Surrogate-model predictions

Within surrogate r2SCAN+rVV10, P6/mmm YB2(10-10) on R-3m RbTmS2(0001) (remark: this method failed a lab check: work of separation) is found to have a work of separation W_sep of 0.6 J m-2.
Within surrogate r2SCAN+rVV10, ScSi (010) (Cmcm) on SrPd2 (110) (Fd-3m) is found to have a work of separation W_sep of 2.8 J m-2.
Within surrogate r2SCAN+rVV10, CrO2 (110) (P4_2/mnm) on CuAlSe2 (101) (I-42d) (remark: this method failed a lab check: work of separation) is found to have a work of separation W_sep of 1.5 J m-2.
VB (010) (Cmcm) on Mo3Al2C (100) (P4_132) was studied in surrogate r2SCAN+rVV10, where its work of separation W_sep equals 5.8 J m-2.
Within surrogate r2SCAN+rVV10, MgGeN2 (100) (Pna2_1) on MgCN2 (01-12) (R-3m) is found to have a work of separation W_sep of 1.7 J m-2.
K2PtCl4 (201) (P4/mmm) on BaPdS2 (010) (Cmcm) was studied in surrogate r2SCAN+rVV10, where its work of separation W_sep equals 0.4 J m-2.
I4/mmm Mn2Au(001) on P63/mmc Er(10-11) was studied in surrogate r2SCAN+rVV10, where its work of separation W_sep equals 2.9 J m-2.
Within surrogate r2SCAN+rVV10, P-3m1 Ti2O(01-11) on Cmcm Zr3AlN(001) is found to have a work of separation W_sep of 2.8 J m-2.
Ni3Se2 (11-20) (R32) on ZrO2 (100) (P4_2/nmc) was studied in surrogate r2SCAN+rVV10 (remark: this method failed a lab check: work of separation), where its work of separation W_sep equals 1.6 J m-2.
Within surrogate r2SCAN+rVV10, CuAl (10-1) (C2/m) on SrCaSi (001) (Pnma) (remark: this method failed a lab check: work of separation) is found to have a work of separation W_sep of 1.8 J m-2.
Fm-3m HoS(100) on Pnma NdScO3(100) was studied in surrogate r2SCAN+rVV10 (remark: this method failed a lab check: work of separation), where its work of separation W_sep equals 1.3 J m-2.
Within surrogate r2SCAN+rVV10, Ta(110) on YVO4(100) (zircon structure) (remark: this method failed a lab check: a work of adhesion's change between two substrates) is found to have a work of separation W_sep of 1.8 J m-2.
MoTe2 (001) (P2_1/m) on BaCu2Se2 (001) (Pnma) was studied in surrogate r2SCAN+rVV10 (remark: this method failed a lab check: work of separation), where its work of separation W_sep equals 0.5 J m-2.
a film of Co (0001) on C49-type HfSi2 (111) was studied in surrogate r2SCAN+rVV10 (remark: this method has passed no lab check, and failed one on pairs that react), where its work of separation W_sep equals 3.8 J m-2.
Mo3Si (100) (Pm-3n) on TmAu (110) (Pm-3m) was studied in surrogate r2SCAN+rVV10, where its work of separation W_sep equals 3 J m-2.
Within surrogate r2SCAN+rVV10, I41/amd YSi2(001) on Pnma YCrO3(001) (remark: this method failed a lab check: work of separation) is found to have a work of separation W_sep of 1.4 J m-2.